Neural-network predictions for possibly hypothetical materials.

cubic antiperovskite Sr3BiN was studied in ML-DFT (r2SCAN), where its clamped-ion permittivity ε∞ computed with the r2SCAN functional equals 9.3. Ba18Ce5Cd12S40 (space group P1) was studied in ML-DFT (r2SCAN), where its clamped-ion permittivity ε∞ computed with the r2SCAN functional equals 5.65.